Estimated by a model fitted to DFT

{"formula": "monoclinic HfO₂", "case": "C–Re defect pair (CHf–ReHf)", "xc": "estimated HSE06 hybrid DFT", "binding energy E_b (> 0 is attractive) for C_{Hf}[0] + Re_{Hf}[3+] ⇌ (C_{Hf}–Re_{Hf})[3+] [eV]": 1.17}
{"formula": "Si", "case": "Te–Fe defect pair (Te_{Si}–Feᵢ)", "xc": "ML-predicted HSE06 hybrid DFT", "binding energy E_b (> 0 is attractive) for neutral pair from neutral constituents [eV]": 0.43}